Rough figures, taken from calculations and perturbed at random.

As for Si migration by the interstitial mechanism in ZrO2 (P21/c, monoclinic, charge +4), the migration barrier (within the (1 0 0) plane) with approximate HSE06 comes out at 2.08 eV.
Approximate HSE06 migration barrier (in all three dimensions) for Geᵢ diffusion in diamond-cubic carbon (Fd3̄m, neutral, unpaired electrons: 2) (remark: If the spin changes on the way, to 0 unpaired electrons, the barrier in r2SCAN could be as low as 7.22 eV, or lower if opposite spins part; If the spin changes on the way, to 0 unpaired electrons, the barrier in HSE06 could be as low as 7.20 eV, or lower if opposite spins part): 8.02 eV.
For the migration barrier (in all three dimensions) for F migration by the vacancy mechanism in SnO2 (P42/mnm, rutile, on O's site, paired with a vacancy of O, charge +3) (remark: The guest and the vacancy have formal charges of one sign, so they may repel, and be kept together only by the definition), the approximate r²SCAN value is about 1.6 eV.
Applied to vacancy-mediated fluorine diffusion on the oxygen sublattice in wurtzite zinc monoxide (P6₃mc, +1 charge state), approximate HSE06 gives the migration barrier (within the (0 0 1) plane) as 2.74 eV.
We report the approximate r²SCAN migration barrier (in all three dimensions) for F migration by the interstitial mechanism in BAs (F-43m, zinc-blende, charge -1) as about 0.9 eV.
At the approximate r²SCAN level, the migration barrier (in all three dimensions) for vacancy-mediated silicon diffusion on the zinc sublattice in zinc-blende ZnSe (F4̄3m, neutral) is about 2.3 eV.
What does approximate HSE06 give for the migration barrier (along [0 0 1]) of Nᵢ diffusion in polar orthorhombic hafnium(IV) oxide (Pca2₁, -3 charge state) (remark: r2SCAN's barrier changed by -0.35 eV from the smaller supercell to the larger, so it may not be converged in the cell's size)? about 1.5 eV.
Q: What is the approximate HSE06 migration barrier (in all three dimensions) for Cᵢ diffusion in bixbyite diindium trioxide (Ia3̄, +4 charge state)? A: 2.04 eV.
Using approximate r²SCAN, we find that the migration barrier (within the (0 0 1) plane) for Alᵢ diffusion in tetragonal tin(II) oxide (P4/nmm, +1 charge state) (remark: r2SCAN's barrier changed by +0.39 eV from the smaller supercell to the larger, so it may not be converged in the cell's size) is 1.33 eV.
Here the migration barrier (within the (0 0 1) plane) for vacancy-mediated magnesium diffusion on the zinc sublattice in wurtzite zinc monoxide (P6₃mc, -2 charge state) is given by approximate r²SCAN as 0.87 eV.
For Hfᵢ diffusion in ordered zinc-blende SiGe (F4̄3m, +1 charge state, unpaired electrons: 3) (remark: If the spin changes on the way, to 1 unpaired electrons, the barrier in r2SCAN could be as low as 1.88 eV; If the spin changes on the way, to 1 unpaired electrons, the barrier in HSE06 could be as low as 1.95 eV), we find the approximate r²SCAN migration barrier (in all three dimensions) to be 2.1 eV.
In the approximate HSE06 description of Geᵢ diffusion in zinc-blende aluminium arsenide (F4̄3m, +2 charge state), the migration barrier (in all three dimensions) is about 1.89 eV.
In approximate r²SCAN, the migration barrier (within the (0 0 1) plane) associated with Ruᵢ diffusion in wurtzite aluminium nitride (P6₃mc, +1 charge state, unpaired electrons: 1) (remark: r2SCAN's barrier changed by +0.38 eV from the smaller supercell to the larger, so it may not be converged in the cell's size; The lowest form's or the saddle's largest moves, in the smaller cell and then in HSE06, add up to over 0.8 Å, so HSE06's value is less sure) is about 1.22 eV.
With exchange and correlation described by approximate HSE06, the migration barrier (in all three dimensions) for Pd migration by the interstitial mechanism in LiTaO3 (R3c, rhombohedral, charge +2, unpaired electrons: 2) (remark: If the spin changes on the way, to 0 unpaired electrons, the barrier in r2SCAN could be as low as 1.75 eV; If the spin changes on the way, to 0 unpaired electrons, the barrier in HSE06 could be as low as 1.71 eV) is 2.04 eV.
For Ruᵢ diffusion in bixbyite scandium sesquioxide (Ia3̄, +2 charge state) (remark: At the highest saddle the closed shell isn't the lowest electronic state; If the spin changes on the way, to 2 unpaired electrons, the barrier in r2SCAN could be as low as 3.01 eV; If the spin changes on the way, to 2 unpaired electrons, the barrier in HSE06 could be as low as 3.08 eV), approximate HSE06 gives the migration barrier (in all three dimensions) as 3.7 eV.
[approximate HSE06] The migration barrier (within the (0 0 1) plane) for Sbᵢ diffusion in wurtzite beryllium monoxide (P6₃mc, -1 charge state) is about 0.62 eV.
Estimated migration barrier (in all three dimensions) for Hᵢ diffusion in hcp titanium (P6₃/mmc) (approximate r²SCAN): about 0.21 eV.
Next is vacancy-mediated fluorine diffusion on the oxygen sublattice in α-quartz silicon(IV) oxide (P3₂21, +1 charge state) (remark: r2SCAN's barrier changed by +0.31 eV from the smaller supercell to the larger, so it may not be converged in the cell's size; The r2SCAN search in 72 sites also met a path whose top is at only about 4.1 eV; At the highest saddle the closed shell isn't the lowest electronic state), where approximate r²SCAN puts the migration barrier (in all three dimensions) at about 4.44 eV.
